## rhombohedral La₅BiSe₄ (R-3m)
ML-r²SCAN results
remark: without LO-TO splitting
highest-frequency Γ mode without LO–TO splitting: 176 cm-1

## YPt₃ (100) [Pm-3m] on a thallium (10-10) [P6₃/mmc] substrate
ML-r2SCAN+rVV10 results
remark: this method failed a lab check
ideal work of separation: 2.53 J/m^2

## LaAl0.75Sc0.25O3/LaScO3 on Sr0.5Pb0.5TiO3(001)
an ML model of a dielectric-dependent hybrid+SOC results
remark: this method failed a lab check
valence band offset ΔEv (positive if lower in LaScO₃): -0.03 eV

## SrPd5Sb (P4/mmm), (001) surface
ML-r²SCAN results
r2SCAN-calculated hydrogen adsorption energy ΔE_H: -0.72 eV